Surrogate-model predictions

With estimated r2SCAN+rVV10, we obtain for a Fe (110)/SnSb<sub>2</sub>Te<sub>4</sub> (0001) junction (remark: this method failed a lab check: work of separation) a work per unit area to separate the interface into two free surfaces of 1.8 J/m2.

Calculations on P42/mnm V8N(100) on F-43m BeTe(100) with estimated r2SCAN+rVV10 (remark: this method failed a lab check: work of separation) yield a work per unit area to separate the interface into two free surfaces of 2.62 J/m2.

With estimated r2SCAN+rVV10, we obtain for a Mo<sub>5</sub>Si<sub>3</sub> (110)/NaCl (110) junction (remark: this method failed a lab check: work of separation) a work per unit area to separate the interface into two free surfaces of 0.68 J/m2.

Calculations on a Sc<sub>5</sub>Si<sub>3</sub> (0001)/SnTe (111) junction with estimated r2SCAN+rVV10 (remark: this method failed a lab check: work of separation) yield a work per unit area to separate the interface into two free surfaces of 2.09 J/m2.

With estimated r2SCAN+rVV10, we obtain for a LaNi<sub>2</sub> (110)/InAs (110) junction (remark: this method failed a lab check: work of separation) a work per unit area to separate the interface into two free surfaces of 2.15 J/m2.

With estimated r2SCAN+rVV10, we obtain for Fd-3m LaMg2(110) on P63/mmc V2GaC(10-10) a work per unit area to separate the interface into two free surfaces of 1.96 J/m2.

With estimated r2SCAN+rVV10, we obtain for a β-Co (111)/MoSi<sub>2</sub> (110) junction a work per unit area to separate the interface into two free surfaces of 4.23 J/m2.

With estimated r2SCAN+rVV10, we obtain for a Hf<sub>2</sub>Si (211)/Ru (10-10) junction a work per unit area to separate the interface into two free surfaces of 5.43 J/m2.

With estimated r2SCAN+rVV10, we obtain for a MnBi (10-10)/CuGaO<sub>2</sub> (01-12) junction (remark: this method failed a lab check: work of separation) a work per unit area to separate the interface into two free surfaces of 0.72 J/m2.

Calculations on an InGaSb<sub>2</sub> (001) [zincblende (100)]/Na<sub>2</sub>PtO<sub>2</sub> (010) junction with estimated r2SCAN+rVV10 yield a work per unit area to separate the interface into two free surfaces of 0.87 J/m2.

With estimated r2SCAN+rVV10, we obtain for R-3m RbHoO2(10-14) on P63/mmc MoSe2(0001) a work per unit area to separate the interface into two free surfaces of 0.41 J/m2.

Calculations on a PdCu<sub>3</sub> (111)/VIr<sub>3</sub> (100) junction with estimated r2SCAN+rVV10 yield a work per unit area to separate the interface into two free surfaces of 4.52 J/m2.

With estimated r2SCAN+rVV10, we obtain for Pm-3n V3Sb(100) on P63/mmc Ti2InN(0001) a work per unit area to separate the interface into two free surfaces of 3.89 J/m2.

With estimated r2SCAN+rVV10, we obtain for a Nb<sub>3</sub>Pt (110)/FeNi<sub>3</sub> (100) junction a work per unit area to separate the interface into two free surfaces of 4.86 J/m2.

Calculations on a LiZnP (110)/Li<sub>2</sub>Te (111) junction with estimated r2SCAN+rVV10 yield a work per unit area to separate the interface into two free surfaces of 0.57 J/m2.

Calculations on a LiC (011)/PbS (110) junction with estimated r2SCAN+rVV10 yield a work per unit area to separate the interface into two free surfaces of 0.5 J/m2.